All values below are estimates from a machine-learned model of what the named method would give, not calculations or measurements. Some random noise has been added.

Entry for a pair of adjacent defects in cubic BN comprising C on the B sublattice and an extra Ni atom between lattice sites (remark: all defects neutral): ML-HSE06 pairwise binding energy = 2.4 eV.
Density functional theory with ML-HSE06 puts the binding energy (cost of moving the two defects far apart, all species neutral) for Br at a site normally held by As with the Si-on-As substitution as its nearest neighbour in zinc-blende AlAs at 1.8 eV.
The pair binding energy obtained with ML-HSE06 for a defect pair in Si (Fd-3m) with interstitial Al next to Cr at an interstitial site (remark: all defects neutral) is 1.4 eV.
Next is Zr occupying one Si site paired with As occupying one Si site at nearest-neighbour distance in silicon, where ML-HSE06 puts the binding energy (drop in energy from two distant neutral defects to one neutral pair) at 1.2 eV.
For the C_Ge substitutional defect as a nearest neighbour of one O atom in an interstitial position in rutile GeO2, we find the ML-HSE06 binding energy (drop in energy from two distant neutral defects to one neutral pair) to be 1.34 eV.
The ML-r2SCAN result for the work of adhesion (energy per area to part the interface into relaxed surfaces, leaving the impurity where the energy is lower) of a film of Co(0001) on ζ-Fe2N-type Mo2C(101) with S impurities at 4.7e14 cm⁻² at the interface (remark: not checked against measurements) is 2.7 J/m2.
The short answer is that the ML-HSE06 pair binding strength (energy by which the neutral pair lies below its separate neutral constituents) for the 1NN complex of one H atom in an interstitial position with Zr on a host lattice site in germanium is about 1.5 eV.
Here the relaxed work of adhesion for Zr(0001) on TiSi(110) (FeB structure) with an amount of Mn equivalent to 0.60 ML trapped beneath the film (remark: not checked against measurements) is given by ML-r2SCAN as 3.5 J/m².
For the neutral binding energy (referenced to the two isolated neutral defects, positive if pairing is favoured) of a pair of adjacent defects in LaAlO3 (R-3c) comprising Ru at an interstitial site and one Nb atom in an interstitial position, ML-HSE06 yields 1.7 eV.
Entry for one O atom in an interstitial position placed at the K-on-Si(111) interface (remark: an idealized interface): ML-r2SCAN bulk-to-interface segregation energy = -0.6 eV.
Method: ML-HSE06; property: stepwise interstitial binding energy; structure: a dopant-vacancy complex of composition Se4V in Si (Fd-3m) after capturing a single Zn interstitial (remark: all defects neutral); value: 0.92 eV.
ML-HSE06 puts the neutral binding energy (referenced to the two isolated neutral defects, positive if pairing is favoured) for an extra Ti atom between lattice sites adjacent to a substitutional B atom in silicon at 1.7 eV.
For a system consisting of a layer of La(111) on a substrate of anti-rutile-type Ti2N(101) with 7.0 atoms/nm² of Zr sandwiched between them (remark: this method has passed no lab check, and failed one on pairs that react), the ML-r2SCAN+rVV10 impurity-modified work of separation is 2.6 J/m².
With exchange and correlation described by ML-HSE06, the binding energy for the nearest-neighbour configuration of the Sr_Si substitutional defect and a single O atom replacing Si in silicon (remark: all defects neutral) is 3.93 eV.
For a single Cr atom replacing Si immediately neighbouring Cr at a site normally held by Si in SiGe, ordered as zinc blende (the real alloy is random) (remark: all defects neutral), we find the ML-HSE06 binding energy to be 0.6 eV.
ML-r2SCAN dopant segregation energy for the Fe interstitial at an interface site in the amorphous HfTiO4/Si(001) stack (remark: an idealized interface; a learned potential made the glass): 0.0 eV.
The ML-HSE06 pairwise binding energy for BN (F-43m) containing substitutional Br on the N site and Sc at an interstitial site as nearest neighbours (remark: all defects neutral) is about 0.6 eV.
Result for F on the Se sublattice adjacent to B substituting for Zn in ZnSe, ML-HSE06 level, binding energy (separated minus paired, all defects neutral): about 1.3 eV.
